Machine-learning estimates for real and hypothetical materials (not calculations).

monolayer α-In2Se3 (octahedral In down) on Sb(01-12) by ML-r2SCAN+rVV10 with HSE06 band edges (remark: this method failed a lab check) => barrier height ΦBn -0.41 eV